# Predictions of a model fitted to DFT for known or invented materials

ML-r2SCAN+rVV10 with HSE06 band edges predicts that cubic InAs(110) covered by rhombohedral Bi(01$\bar{1}$2) (remark: this method failed a lab check) has a φ$_{Bn}$ of -0.25 eV. ML-r2SCAN gives WP2 on Si(111) an interfacial energy of 1.44 J/m². ML-r2SCAN gives the (001) surface of Ir5Si4 [P21/m] a surface formation energy of 1.93 J/m². ML-r2SCANh gives rhombohedral MgCu$_{15}$Sn$_{16}$O$_{48}$ [R3] a predicted band-gap energy of 2.43 eV.